Machine-learning estimates:

ZnIn2VO6 (P1)
functional: ML-r2SCAN+U
shear modulus: 63 GPa